Approximate values from a learned model for known or invented materials (not simulated directly):

ML-r²SCAN predicts that tetragonal LaFeAl4Ge2 (P4/mmm) has a density of 5.04 g/cm³.